Estimates, from a fitted model

# ML-estimated highest phonon frequency [cm⁻¹]; ML-estimated volume per atom [Å³]; ML-estimated Debye temperature Θ_D [K]
Li5NbO5: 771, 9.8, 650
La2Li0.9Cu0.1O4: 631, 13.8, 390
SrHfSi3O9: 1098, 13.5, 520
CoH4Sr2(ClO2)2: 2541, 13.2, 330
Ba2LiIO6: 702, 13.7, 370
Sn2Sb2Te5: 155, 32, 170
Cd0.99Ni0.01S: 290, 25, 210
Na2PdSi2: 520, 21, 300